# ML estimates for materials that may not exist (not calculations)

Li-Nb-Al-Fe compound Li2Nb3Al6Fe (No. 12) / ML-DFT-r2SCAN / unscreened plasma frequency 2.4 eV